At the ML-DFT (r2SCAN) level, a (102)-oriented surface of LuGaO (space group P4/nmm) shows a work function of 3.31 eV. At the ML-HSE06 on a learned potential's paths level, Sr_i diffusion in SrSe (space group P6_3mc) (ion charge: 2, path: the easiest) shows a migration barrier of 0.68 eV. At the ML-DFT (r2SCAN) level, the (10-14) surface of Sr3BiRhO6 (space group R-3c) shows an ionization potential of 3.12 eV. According to ML-DFT (r2SCAN), the (11-22) surface of Y8Al3Co2Cu7Sn (space group P-6m2) has a work function of 3.46 eV.